Values estimated by a neural network for known or invented materials.

Calculations on monoclinic RbLiF2 (space group #15) (at 300 K) with ML-r²SCAN yield a lattice thermal conductivity κ_pure of isotopically pure material of 1.33 W/(m·K).

Calculations on Ba3Sr3ScAlB6O18 (space group P21/m) (at 300 K) with ML-r²SCAN yield a lattice thermal conductivity κ_pure of isotopically pure material of 1.82 W/(m·K).

With ML-r²SCAN+rVV10, we obtain for tetragonal Li2HfGeO5 (space group #129) (at 300 K) a lattice thermal conductivity κ_pure of isotopically pure material of 3.9 W/(m·K).

With ML-r²SCAN, we obtain for CdGa4Sb4Te (space group R3m) (at 300 K) a lattice thermal conductivity κ_pure of isotopically pure material of 9.2 W/(m·K).